# Output of a DFT surrogate

a-Ge6Se86S8 | ML-r²SCAN+rVV10 (remark: a learned potential made the glass) | elastic modulus 12 GPa
amorphous Co67Si33 alloy (density 2.167 g/cm³) | ML-r²SCAN+rVV10 (remark: a learned potential made the glass) | elastic modulus 194 GPa
amorphous W48Nb52 alloy | ML-DFT (r2SCAN) (remark: a learned potential made the glass; the modulus is about 15% above a fully relaxed glass's) | elastic modulus 149 GPa
amorphous 83TiO2–17La2O3 (mol%) | ML-r²SCAN+rVV10 (remark: a learned potential made the glass) | elastic modulus 106 GPa
amorphous Si36Bi35Ti20B9 oxide | ML-r²SCAN+rVV10 (remark: a learned potential made the glass) | elastic modulus 61 GPa
a-Si66N25C9 (density 2.292 g/cm³) | ML-r²SCAN+rVV10 (remark: a learned potential made the glass) | elastic modulus 135 GPa
a-Hf0.65Ti0.21B0.14O1.501N0.286 | ML-r²SCAN+rVV10 (remark: a learned potential made the glass) | elastic modulus 142 GPa
a-B20Ge10Se70 | ML-r²SCAN+rVV10 (remark: a learned potential made the glass) | elastic modulus 16 GPa
a-Si7Se82S11 | ML-r²SCAN+rVV10 (remark: a learned potential made the glass) | elastic modulus 11 GPa
amorphous Sb32As14Te54 | ML-r²SCAN+rVV10 (remark: a learned potential made the glass) | elastic modulus 21 GPa
amorphous Ge10Se68Te22 | ML-r²SCAN+rVV10 (remark: a learned potential made the glass) | elastic modulus 15 GPa
amorphous 73ZnO–22WO3–5SiO2 (mol%) | ML-r²SCAN+rVV10 (remark: a learned potential made the glass) | elastic modulus 68 GPa